Approximate values from a learned model for possibly hypothetical materials:

triclinic CaLaVO5 (P-1) by ML-r2SCAN + spin-orbit coupling -> spin-splitting coefficient α_CB 0.0000 eV Å
tetragonal Y7V8SbO32 (I-4) by ML-r2SCAN + spin-orbit coupling -> spin-splitting coefficient α_CB 0.0506 eV Å